Machine-learning estimates for real and hypothetical materials

an ML model of a dielectric-dependent hybrid+SOC run on β-AlIn0.25Ga0.75O3/β-Al0.5In0.25Ga1.25O3 on β-Al1.25Ga0.75O3(010) (remark: this method failed a lab check) finished: VBO (β-AlIn₀.₂₅Ga₀.₇₅O₃ relative to β-Al₀.₅In₀.₂₅Ga₁.₂₅O₃) = -0.19 eV
ML-r2SCAN with hybrid band edges run on Hf₀.₇Sc₀.₃O₁.₈₅ gate dielectric on 4H-SiC (remark: a learned potential made the glass; this method failed a lab check) finished: CBO (Hf₀.₇Sc₀.₃O₁.₈₅ relative to 4H-SiC) = 0.80 eV
an ML model of a learned potential run on a-Ge-Mg-O (cation ratio Ge:Mg = 62:38) finished: mass density ρm = 3.47 g cm⁻³
ML-r2SCAN+rVV10 with HSE06 band edges run on monoclinic BiVO₄(010)/rhombohedral Bi₂Se₃(0001) heterojunction finished: VBO (BiVO₄ relative to Bi₂Se₃) = -1.89 eV
ML-r2SCAN run on (0001) Hf₃Sb surface (P6₃22, #182) finished: specific surface energy = 1.61 J m-2
ML-r2SCAN+rVV10 run on Pd₃Ge₂Se₆S₂ (P3̄m1, #164) (remark: without LO-TO splitting) finished: highest phonon wavenumber at q = 0 (without LO–TO splitting) = 388 cm^-1
ML-r2SCAN run on Mg2Ru3Si (Cmmm), (110) surface finished: electron work function = 3.91 eV
ML-r2SCAN run on MgIr₃Si₇ (I4/mmm, #139) finished: predicted electronic band gap = 0.00 eV
ML-HSE06 run on Sc₂Rh₅Co (Pbam, #55) finished: predicted electronic band gap = 0.00 eV
ML-r2SCAN+rVV10 with HSE06 band edges run on Fm-3m PtSn2(110) on P3221 SiO2(01-11) (remark: this method failed a lab check) finished: ΦBn = 3.87 eV
ML-HSE06 run on FrTa(AsO₄)₂ (C2/m, #12) finished: predicted electronic band gap = 4.86 eV
ML-r2SCAN+rVV10 run on PbB₂Br₈ (C2/c, #15) finished: conduction-band effective mass = 1.81 m_0